Estimated by a model fitted to DFT

Compound & Space group & System & Method & Remark & E_C − ε(-1/-2) [eV] \\
\hline
alpha-Al2O3 & R-3c & Li occupying one Al site immediately neighbouring an interstitial Fe atom & estimated HSE06 & shallow levels aren't counted & 2 \\